Output of a DFT surrogate for possibly hypothetical materials.

According to ML-r2SCAN+rVV10, Sc$_3$Nb$_2$Bi$_3$ in P6$_3$/mcm has a Young's modulus E of 102 GPa.
According to ML-r2SCAN shifted to the HSE06 gap + SOC, Ag2Cd2Te2Se in C2/m has an ideal solar cell efficiency η (thickness L = 0.5 μm, direct absorption) of 23 %.
According to ML-r2SCAN+rVV10, Fdd2 Au2O3(010) on Fddd TiSi2(010) has a d$_{min}$ (film–substrate) of 1.7 Å.
At the ML-r2SCAN+U shifted to the HSE06 gap level, double perovskite Sr$_2$MgTeO$_6$ in I4/m shows an ideal solar cell efficiency η (thickness L = 0.5 μm, direct absorption) of 0 %.
According to ML-r²SCAN, W$_3$Ge in Pm$\bar{3}$n has a real relative permittivity (n² − k²) at 633 nm of 10.
According to ML-r²SCAN, La$_2$Pd$_3$CoGa$_4$ in P$\bar{4}$m2 has an imaginary dielectric function ε$_2$ (interband only) at 1.25 eV of 30.
According to ML-r²SCAN, Ba$_2$ZrTiCo$_2$S$_6$ in P2$_1$/m has a single-crystal elastic constant C33 of 105 GPa.
At the ML-r2SCAN+rVV10 level, Nb4Ag8Pd3Cl6F28 in C2/c (at 300 K) shows a lattice thermal conductivity along [001] of 0.6 W/(m·K).